Approximate values from a learned model for possibly hypothetical materials (not calculations)

Formula	Space group	Case	Functional	Result
SnSe$_{2}$ monolayer/Ti(10-11) interface	-	-	ML-r2SCAN+rVV10	unrelaxed work of separation 7.44 J/m²
Zn2SnO4	Cmmm	-	ML-DFT-HSE06	estimated band gap 2.33 eV
silver monobromide(311)	Fm-3m	from the bulk band edges	ML-DFT-HSE06	ionization energy 6.60 eV
AlBe$_{2}$N$_{4}$P	I-4	-	ML-DFT-r2SCAN	shear modulus 184 GPa